Estimates, from a fitted model

Columns: ML-estimated band gap energy [eV]; ML-estimated low-frequency dielectric constant; ML-estimated shear modulus [GPa]; ML-estimated room-temperature thermal conductivity [W/m·K]
Cu0.675In0.186Ga0.434Ge0.365S2 = 2.1 9.9 28 1.67
Cs2GeI6 = 1.3 7.9 5.3 0.430
Na0.28K0.72AsSe2 = 1.9 12.8 9 0.82
Hg3K2Se8Si2 = 2.3 13.1 11 0.440
Pr3WO6Br3 = 3.3 17.9 42 1.28
Sr2CdO2Cu2Se2 = 1.9 18.6 35 1.71
Zn0.03Ga0.97P0.99S0.01 = 2.3 11.2 53 36.8
Ca2GeTe2Se2 = 1.2 13.0 16 0.87
Ga2S0.14Te2.86 = 1.1 13.8 17 1.45
As0.93P0.07 = 0.67 19.6 25 3.89
In4Se0.75S2.25 (Pnnm) = 0.9 25.8 20 0.84
BiSCl0.6I0.4 = 1.7 44.5 14 0.71
La2PbS4Sn = 1.5 38.8 26 0.93
Pb1.63Sn1.37O4 = 2.7 42.0 57 3.06
FeSeBr = 1.4 9.0 13 3.33
Mn0.9Fe0.1O2 = 1.1 22.7 90 10.6